Estimates, from a fitted model

# ML-estimated band gap [eV]; ML-estimated atomic volume [Å³]
Ca3Se3IO8 = 4.30, 16.59
SrIr4Ge4S2 = 0.67, 17.61
Ba2B2O5 (P21/c) = 5.46, 15.22
CuAl0.9In0.1Se2 (copper aluminum indium selenide) = 2.43, 21.8
Ba0.95Sr0.05B6 (barium strontium boride) = 2.38, 11.15
AlTeBr7 = 2.62, 35.0
S0.95Te0.05 = 2.40, 26.1
BaNdPO = 1.54, 24.5
Ca6La3Zr2Nb3O22 = 4.01, 13.57
CuGa0.75In0.25S2 (copper gallium indium sulfide) = 2.10, 19.41
Pr1.99Yb0.01O3 = 3.97, 15.88
NaLi6TeS6F (R3) = 2.54, 18.61
BaFe2S0.12Se2.88 = 0.24, 24.8
Rb6SnCNI3 = 1.92, 38.6
GaN0.37As0.63 = 1.19, 17.89
BaAg2GeSe3.84Te0.16 = 1.53, 26.7